Estimates from a network trained on simulations for materials that may not exist (not calculations)

Calculations on 1L-Bi₂Te₃ supported on HfSiS with ML-r²SCAN+rVV10 with HSE06 band edges (remark: this method failed a lab check) yield an n-type Schottky barrier height of -0.31 eV. With ML-r²SCAN+U+rVV10, we obtain for the lithium iron cobalt chloride Li₁₆FeCo₃Cl₂₈ (I4̄) a me* of 29 m_e. Calculations on Sc₃Te₂S (P3̄m1) with ML-r²SCAN+rVV10 yield a plasma energy of 3.15 eV. Calculations on Ga on the Mg site in MgGa₂S₄ (magnesium thiogallate) (Cmmm) with ML-HSE06 (remark: further charges may be stable) yield a charge-state transition level (+1/0) referenced to the VBM of 2.37 eV. Calculations on the orthorhombic AuSn₄(010)/monoclinic SrNb₂O₆(010) contact with ML-r²SCAN+rVV10 with HSE06 band edges (remark: this method failed a lab check) yield an n-type Schottky barrier height of 0.48 eV. Calculations on LaPbO₂Cl (I4mm) with ML-HSE06 yield an estimated band gap Eg of 3.71 eV. Calculations on the copper cadmium aluminum sulfide CuCdAlS₃ (Cm) with ML-r2SCAN (remark: without LO-TO splitting) yield a top zone-centre optical mode of 451 cm-1. Calculations on amorphous Al35Si33Ta32 oxide with ML-r2SCAN (remark: a learned potential made the glass) yield an E_form of -2.98 eV per atom.